Surrogate-model predictions

W(100) [Im3̄m] on RbHoSe₂(101̄4) [R3̄m]
functional: estimated r2SCAN+rVV10
remark: this method failed a lab check: work of separation
work of separation: 1.44 J/m^2

I4/mcm W2B(101) on P42/mnm NiF2(110)
functional: estimated r2SCAN+rVV10
remark: this method failed a lab check: work of separation
work of separation: 1.4 J/m^2

YCu₅(101̄0) [P6/mmm] on SiO₂(001) [P4₁2₁2]
functional: estimated r2SCAN+rVV10
remark: this method failed a lab check: work of separation
work of separation: 2.72 J/m^2

K₂Te(110) [Fm3̄m] on Ag₂SeO₄(011) [Fddd]
functional: estimated r2SCAN+rVV10
work of separation: 1.06 J/m^2

InTe(111) [Fm3̄m] on Pd₄Se(001) [P4̄2₁c]
functional: estimated r2SCAN+rVV10
work of separation: 2.6 J/m^2

Cmcm LaRh(010) on P4/mmm TiAl(101)
functional: estimated r2SCAN+rVV10
work of separation: 2.31 J/m^2

F-43m AlSb(111)B on Immm CsS(010)
functional: estimated r2SCAN+rVV10
work of separation: 0.54 J/m^2

Pm(0001) [P6₃/mmc] on ThN(100) [Fm3̄m]
functional: estimated r2SCAN+rVV10
work of separation: 1.96 J/m^2

P63/mmc MnAs(10-10) on I4/mmm Sr2ZnN2(001)
functional: estimated r2SCAN+rVV10
remark: this method failed a lab check: work of separation
work of separation: 0.72 J/m^2

ThSe(100) [Fm3̄m] on Hf₅Te₄(110) [I4/m]
functional: estimated r2SCAN+rVV10
work of separation: 0.9 J/m^2

Rh(100) [Fm3̄m] on Mg₃NF₃(100) [Pm3̄m]
functional: estimated r2SCAN+rVV10
remark: this method failed a lab check: work of separation
work of separation: 1.72 J/m^2

CuInS₂(110) [I4̄2d] on HoNiSb(110) [F4̄3m]
functional: estimated r2SCAN+rVV10
work of separation: 1.49 J/m^2